Q: What does ML-r2SCAN+rVV10 give for C6H16F4N2Sr (P21/c)?
A: The hole eff. mass is 9.0 m_e.

Q: What does ML-r2SCAN+rVV10 give for CsScGeP2Se2S7(100) surface (P-1)?
A: The surface energy γ is 0.20 J/m².

Task: estimate the ML-HSE06 result for fluorine replacing oxygen in AlSiO3 (P-31m) (remark: further charges may be stable).
Answer: (+/0) level relative to the valence band maximum 4.42 eV

Q: What does ML-r2SCAN, quasi-harmonic to first order give for Ca2SnN2 (calcium tin nitride) (P42/mbc)?
A: The mean linear thermal expansion coefficient at 300 K from r2SCAN is 12.5 10⁻⁶/K.

Task: estimate the ML-r2SCAN+rVV10 result for hexagonal Tb (0001)/cubic ZrIr3 (100) (remark: this method failed a lab check).
Answer: work per unit area to separate the interface into two free surfaces 5.12 J/m²

Task: estimate the ML-r²SCAN result for the (110) surface of Y4Zr4Ta6C14Se (C2/m).
Answer: surface energy γ 1.68 J/m²

Q: What does ML-r²SCAN give for Ag5ZnAl2 (Pbam)?
A: The ΔE_f is -0.02 eV atom⁻¹.

Q: What does an ML model of the study of a defect (r2SCAN+rVV10, against HSE06's band edges) give for interstitial H in In3Ga21Sb8As16 (P6422) (remark: further charges may be stable)?
A: The E_form (mid-gap Fermi level, growth conditions favoring the defect) is 1.56 eV.

Task: estimate the ML-HSE06 result for Gd3CrS6 (Pnnm).
Answer: estimated electronic band gap 1.19 eV

Task: estimate the ML-HSE06 result for ordered La3AsSe0.5S1.5 (C2/m).
Answer: estimated electronic band gap 0.00 eV

Task: estimate the ML-r2SCAN+rVV10 result for Pnma YScO3(001) on P-62m TaN(10-10) (remark: this method failed a lab check).
Answer: work per unit area to separate the interface into two free surfaces 3.10 J/m²

Q: What does ML-r²SCAN give for crystalline Mo3AlN4 in contact with ZrO2, with 4.5 interfacial O atoms per nm² (remark: a learned potential made the glass; this method failed a lab check)?
A: The effective work function of the metal on the dielectric is 4.70 eV.

Task: estimate the ML-HSE06 result for SrPd(MoO4)2 (Pnc2).
Answer: estimated electronic band gap 2.88 eV

Q: What does ML-r2SCAN+rVV10 give for Pnma Ca2GeO4(101) on P6422 TaSi2(10-10) (remark: this method failed a lab check)?
A: The work per unit area to separate the interface into two free surfaces is 1.99 J/m².

Task: estimate the ML-r²SCAN result for MnHgBi4Se8 (manganese mercury bismuth selenide) (R-3m).
Answer: r2SCAN electronic dielectric constant 14.4

Task: estimate the ML-r2SCAN+rVV10 result for amorphous La2O3/Ta2O5/B2O3-doped Al2O3 (8 mol% La2O3, 5 mol% Ta2O5 and 3 mol% B2O3) (remark: a learned potential made the glass).
Answer: elastic modulus 139 GPa

Task: estimate the ML-HSE06 result for the (10-3) surface of Fe2O3 (P21) (from the bulk band edges).
Answer: ionization energy 7.64 eV

Q: What does ML-r2SCAN+rVV10 give for Be and Zn on each other's sites in ZnBe2S3 (Fdd2) (charge: 0)?
A: The antisite pair formation energy (nearby sites) is -0.02 eV.

Q: What does ML-r2SCAN+U give for KDyInCoO5 (P-1)?
A: The high-frequency relative permittivity is 4.07.

Q: What does ML-r2SCAN+rVV10 give for MnNbTe2 (P21/c)?
A: The free-carrier plasma frequency is 1.19 eV.

Task: estimate the ML-r2SCAN+rVV10 result for CdCu7Te3Se4 (I-4m2).
Answer: bulk modulus K 70 GPa

Q: What does ML-r2SCAN+rVV10 give for a-WO3-MgO-La2O3-SrO (28.3 mol% MgO, 8.7 mol% La2O3 and 6.5 mol% SrO, balance WO3) (remark: a learned potential made the glass)?
A: The elastic modulus is 54 GPa.

Task: estimate the ML-r2SCAN+U result for Mn21O40 (manganese oxide) (P1).
Answer: modulus of elasticity in shear 64 GPa

Q: What does ML-r2SCAN+rVV10 give for amorphous Si63Ca26B11 oxynitride with 60% N (remark: a learned potential made the glass)?
A: The E_form is -1.90 eV atom⁻¹.